formula	space group	functional	lowest plasmon [eV]
Sc$_{2}$GaRh$_{3}$Si$_{3}$	Pnma, #62	ML-r²SCAN	19.0
Mg$_{4}$V$_{6}$SiNi$_{2}$Pt$_{5}$	P-62m, #189	ML-r²SCAN	15.4